Estimated by a model fitted to DFT

crystal  space group  case  theory  remark  result
monoclinic Ga2O3  -  molybdenum-for-gallium substitution adjacent to an iron-for-gallium substitution  surrogate HSE  shallow levels aren't counted  ε(1+/0) − Ev 3.05 eV
diamond-cubic Ge  Fd-3m  P on Ge's site next to Ta on Ge's site  estimated HSE  shallow levels aren't counted  ε(2+/0) − Ev 0.44 eV
zinc-blende SiGe  -  fluorine interstitial adjacent to a hafnium-for-germanium substitution, an ordered alloy  ML-HSE  shallow levels aren't counted  ε(1+/1-) − Ev 0.44 eV
GaAs  -  lutetium-for-gallium substitution adjacent to a silver-for-gallium substitution  ML-HSE  shallow levels aren't counted  ε(0/1-) − Ev 0.25 eV
beta-Si3N4  #176  chromium interstitial adjacent to a strontium-for-silicon substitution  ML-HSE  shallow levels aren't counted  ε(2+/1+) − Ev 0.91 eV
ZnTe  -  nickel interstitial adjacent to the nitrogen interstitial  estimated HSE  shallow levels aren't counted  ε(1+/0) − Ev 0.6 eV
2H-WSe2  -  oxygen-for-selenium substitution adjacent to a cadmium-for-tungsten substitution  ML-HSE  shallow levels aren't counted  ε(0/1-) − Ev 0.4 eV
monoclinic HfO2  #14  molybdenum-for-hafnium substitution adjacent to an indium-for-hafnium substitution  ML-predicted HSE  shallow levels aren't counted  ε(0/1-) − Ev 3.5 eV
alpha-quartz SiO2  P3221  N on O's site next to interstitial N  ML-predicted HSE  shallow levels aren't counted  ε(2+/1+) − Ev 0.7 eV
wurtzite AlN  P63mc  Ge on Al's site next to K on Al's site  ML-estimated HSE  shallow levels aren't counted  ε(2+/1+) − Ev 0.3 eV
4H-SiC  -  lithium interstitial adjacent to a scandium-for-silicon substitution  surrogate HSE  shallow levels aren't counted  ε(1+/0) − Ev 0.12 eV
wurtzite BeO  #186  iron interstitial adjacent to a strontium-for-beryllium substitution  ML-estimated HSE  shallow levels aren't counted  ε(3+/2+) − Ev 1.55 eV
tetragonal ZrSiO4  #141  vacancy on the silicon sublattice adjacent to an indium-for-zirconium substitution  estimated HSE  shallow levels aren't counted  ε(2-/5-) − Ev 3.3 eV
theta-Al2O3  -  hydrogen interstitial adjacent to a lanthanum-for-aluminum substitution  ML-HSE  shallow levels aren't counted  ε(1+/1-) − Ev 4.4 eV
diamond cubic Si  Fd-3m  interstitial H next to interstitial vanadium (V, which isn't a vacancy)  ML-HSE  shallow levels aren't counted  ε(1+/0) − Ev 0.65 eV
CdTe  -  chlorine interstitial adjacent to a phosphorus-for-cadmium substitution  ML-predicted HSE  shallow levels aren't counted  ε(2+/0) − Ev 0.37 eV
CuAu-I ordered GaInAs2  -  lanthanum-for-gallium substitution adjacent to a barium-for-indium substitution, an ordered alloy  estimated HSE  shallow levels aren't counted  ε(0/1-) − Ev 0.17 eV
zircon-type HfSiO4  -  manganese interstitial adjacent to a lanthanum-for-silicon substitution  ML-estimated HSE  shallow levels aren't counted  ε(2+/1+) − Ev 2.3 eV
tetragonal rutile SnO2  -  vanadium interstitial adjacent to a sodium-for-tin substitution  estimated HSE  shallow levels aren't counted  ε(2+/1+) − Ev 0.19 eV
ZnO  -  strontium-for-zinc substitution adjacent to a manganese-for-zinc substitution  ML-estimated HSE  shallow levels aren't counted  ε(2+/1+) − Ev 0.21 eV
α-quartz GeO2  #152  barium-for-germanium substitution adjacent to an aluminum-for-germanium substitution  estimated HSE  shallow levels aren't counted  ε(2-/3-) − Ev 4 eV
monoclinic ZrHfO4  #7  iodine-for-oxygen substitution adjacent to a carbon-for-oxygen substitution, an ordered alloy  ML-estimated HSE  shallow levels aren't counted  ε(3+/1+) − Ev 2.8 eV
C-type Y2O3  -  manganese interstitial adjacent to the manganese interstitial  ML-HSE  shallow levels aren't counted  ε(1-/2-) − Ev 5.44 eV
anatase TiO2  I41/amd  Ga on O's site next to Hf on Ti's site  surrogate HSE  shallow levels aren't counted  ε(3+/0) − Ev 2.84 eV